Values estimated by a neural network for known or invented materials

With ML-r2SCAN shifted to the HSE06 gap, we obtain for Ca<sub>8</sub>H<sub>2</sub>As<sub>4</sub>O (space group I4/mmm) an ideal PCE at 0.5 μm absorber thickness (direct transitions only) of 15.6 %. With ML-DFT (r2SCAN), we obtain for ZrErO<sub>2</sub>N (space group Pnma) an ionic dielectric constant ε<sub>ion</sub> of 35.4. With ML-DFT (r2SCAN), we obtain for Ru<sub>4</sub>Zr<sub>3</sub>Y (space group R-3m) a magnetization M of 0.000 μB per atom. With ML-r2SCAN+rVV10, we obtain for La<sub>8</sub>Rh<sub>4</sub>In (space group F-43m) a mean sound speed of 1.52 km s⁻¹. With ML-r2SCAN+U, we obtain for TiMnSeO<sub>6</sub> (space group P-31c) a band gap pressure coefficient of -38 meV/GPa. With ML-r2SCAN+SOC, we obtain for YCsF<sub>4</sub> (space group C2/m) an energy separation of the spin-split conduction bands of 0.0 meV. Calculations on Au<sub>2</sub>LaGe<sub>2</sub> (space group P4/nmm) with ML-DFT (r2SCAN) yield an elastic tensor component C<sub>44</sub> of 36.9 GPa. Calculations on Ga<sub>4</sub>CuPd (space group P4/mmm) with ML-DFT (r2SCAN) yield a Debye temperature T<sub>D</sub> of 262 K.